Task: estimate the ML-r2SCAN+rVV10 result for a monoclinic La<sub>6</sub>BiTe<sub>5</sub>(001) slab in C2/m, No. 12.
Answer: work function 3.11 eV

Q: What does ML-r²SCAN give for orthorhombic YSc<sub>2</sub>Si<sub>4</sub> in Cmcm, No. 63?
A: The predicted band gap is 0.00 eV.

Task: estimate the ML-r²SCAN result for CoGa/InGaP<sub>2</sub> (001).
Answer: interface energy 0.72 J/m²

Q: What does ML-r2SCAN+rVV10 with HSE06 band edges give for a Fm-3m MnS (100)/Pm-3m BaSnO<sub>3</sub> (110) junction?
A: The valence offset (film less substrate) is 2.37 eV.

Q: What does ML-r²SCAN give for monoclinic MnYN<sub>2</sub> in C2/m, No. 12?
A: The electron effective mass is 1.03 electron masses.

Task: estimate the ML-r²SCAN result for rhombohedral La<sub>7</sub>Sc<sub>2</sub>Ga<sub>14</sub>Au<sub>8</sub> in R3, No. 146.
Answer: plasma frequency 2.24 eV

Task: estimate the ML-HSE06+SOC result for GaAs/In0.0625Al0.875Ga0.0625As on GaAs(001) (remark: this method failed a lab check).
Answer: hole barrier from the first layer into the second 0.47 eV

Task: estimate the ML-r2SCAN+rVV10 result for a-Si<sub>0.6</sub>Al<sub>0.4</sub>O<sub>0.49</sub>N<sub>0.87</sub> (remark: a learned potential made the glass).
Answer: density 2.99 g/cm³

Task: estimate the ML-HSE result for hexagonal Sr<sub>4</sub>Ir<sub>3</sub>O<sub>12</sub> in P6<sub>3</sub>mc, No. 186.
Answer: predicted band gap 0.35 eV

Task: estimate the ML-r²SCAN result for orthorhombic Pd<sub>8</sub>O<sub>4</sub>BrCl<sub>7</sub> in Pmm2, No. 25.
Answer: predicted band gap 0.63 eV

Task: estimate the ML-r2SCAN+rVV10 result for triclinic KBi<sub>6</sub>Te<sub>2</sub>H<sub>3</sub>S<sub>14</sub> in P1, No. 1.
Answer: hole mass 1.38 m_e

Task: estimate the ML-r2SCAN+rVV10 result for Ag8AsCl5 in C2/m.
Answer: predicted band gap 0.36 eV